Rough figures, taken from calculations and perturbed at random

When C occupying one O site as a nearest neighbour of Sr at a site normally held by Hf in polar orthorhombic HfO2 is calculated with approximate HSE06, the binding energy (positive if they attract) (C_O(+3) + Sr_Hf(-2) → C_O–Sr_Hf(+1)) is 2 eV. When the nearest-neighbour pair of a single Si atom replacing Zr and the Si-on-Zr substitution in m-ZrO2 is calculated with approximate HSE06, the neutral complex dissociation energy is 1.18 eV. We ran approximate HSE06 on the H interstitial next to O at an interstitial site in sapphire (Al2O3) (remark: the host may rearrange around H_i–O_i(+3); the host may rearrange around O_i(+2)) and found that its binding energy (positive if they attract) (Fermi level at the valence band's top) is -0.29 eV. We ran approximate HSE06 on substitutional fluorine on the oxygen sublattice in wurtzite BeO (remark: some electrons of F_O(-3) may be the host's own) and found that its depth of the -1/-3 level below the CBM is 0.75 eV. We ran approximate r2SCAN on substitutional Nb on the Ni sublattice diffusing with a Ni vacancy in fluorite-type NiSi2 (remark: The r2SCAN search in 96 sites also met a path whose top is at only about 2.6 eV) and found that its diffusion barrier (in all three dimensions) is 3.24 eV. When Ta on Hf's site next to interstitial O in HfZrO4 [Pc] (an ordered alloy) is calculated with approximate HSE06, the depth of the +1/-1 level below the CBM is 2.93 eV. We ran approximate HSE06 on the nearest-neighbour pair of Al on the Ge sublattice and an interstitial H atom in hexagonal GeO2 and found that its energy gain upon Al_Ge(-1) + H_i(+1) → Al_Ge–H_i(0) is 1.43 eV. We ran approximate HSE06 on a nearest-neighbor pair of an O_i interstitial and Al on the Ga site in β-Ga2O3 and found that its binding energy, neutral complex from neutral partners is 0.58 eV. When Ta on Sn's site next to Zn on Sn's site in rutile SnO2 [P42/mnm] is calculated with approximate HSE06, the binding energy (positive if they attract) (Ta_Sn(+1) + Zn_Sn(-1) → Ta_Sn–Zn_Sn(0)) is 1.46 eV. When the nearest-neighbour configuration of the V_O defect and the C-on-Si substitution in low quartz (SiO2) is calculated with approximate HSE06 (remark: C_Si–v_O(+2) may not be converged), the binding energy (positive if they attract) (C_Si(0) + v_O(+2) → C_Si–v_O(+2)) is 2.87 eV. We ran approximate HSE06 on the Ge-on-C substitution next to the P-on-C substitution in diamond and found that its binding energy evaluated at mid-gap is -1.56 eV. We ran approximate HSE06 on an O interstitial beside Sc on the Si site in 4H-SiC [P63mc] (remark: at or just beyond a band edge in HSE06) and found that its thermodynamic charge transition level (+2/+1) from the valence band is -0.21 eV.